Values estimated by a neural network for real and hypothetical materials (not calculations)

According to ML-r2SCAN+rVV10, C12H16Ag2CaN12O16 in C2/m has a hole mass of 12.8 m_e. At the ML-r2SCAN+rVV10 level, Ca and K on each other's sites in KCa2Cd2Sb3 in Pnma (charge: 0) shows an energy to exchange two nearby atoms of 0.52 eV. At the ML-r2SCAN+rVV10 with HSE06 band edges level, H in an interstitial position in Sr3SiO in Pnma (under the most favorable growth conditions for the defect) (remark: further charges may be stable) shows a formation energy with Fermi level in mid gap of 0.80 eV. According to ML-r2SCAN+rVV10, amorphous Si90Al10 oxynitride with 5% N (remark: a learned potential made the glass) has a formation energy of -2.86 eV/atom. At the ML-r2SCAN+U level, the (111) surface plane of Sr2NiRhO6 in P21/c shows an ionization potential of 5.97 eV. At the ML-r2SCAN+rVV10 level, Ni3O(OH)4 in P-3m1 shows a hole mass of 3.18 m_e. At the ML-DFT-r2SCAN level, the (100) surface plane of GdPtTaO6 in Pna21 shows a surface energy of 1.51 J/m2. At the ML-r2SCAN+rVV10 level, Cs2YCuP2 in P-4m2 shows an electron effective mass of 0.55 m_e.